Ca solute in Pt at 750 K was studied in ML-r2SCAN, where its free energy of segregation to grain boundaries equals -0.8 eV.
Within ML-r2SCAN, H solute in Ti at 550 K is found to have a free energy of segregation to grain boundaries of 0.0 eV.
Ir solute in Al at 900 K was studied in ML-r2SCAN, where its free energy of segregation to grain boundaries equals -0.6 eV.
Cl solute in Mo at 400 K was studied in ML-r2SCAN, where its free energy of segregation to grain boundaries equals -2.3 eV.
Within ML-r2SCAN, Be solute in Cu at 650 K is found to have a free energy of segregation to grain boundaries of -0.4 eV.
Ta solute in Al at 750 K was studied in ML-r2SCAN, where its free energy of segregation to grain boundaries equals -0.3 eV.
Cd solute in Mo at 550 K was studied in ML-r2SCAN, where its free energy of segregation to grain boundaries equals -1.0 eV.
Within ML-r2SCAN, Sr in Ag at 650 K is found to have a free energy of segregation to grain boundaries of -0.9 eV.
Tl solute in Rh at 650 K was studied in ML-r2SCAN, where its free energy of segregation to grain boundaries equals -0.8 eV.
O solute in Ir at 600 K was studied in ML-r2SCAN, where its free energy of segregation to grain boundaries equals -1.4 eV.
Tc in Ir at 400 K was studied in ML-r2SCAN, where its free energy of segregation to grain boundaries equals -0.1 eV.
Within ML-r2SCAN, Li in Ag at 400 K is found to have a free energy of segregation to grain boundaries of -0.1 eV.